ML-DFT (r2SCAN) predicts that monoclinic La4Al6O15 (Cm, monoclinic) has an estimated VBM–CBM gap of 4.56 eV. ML-DFT (r2SCAN) predicts that the (10-10) surface of TiTaGaC (P63mc) has a WF of 4.11 eV.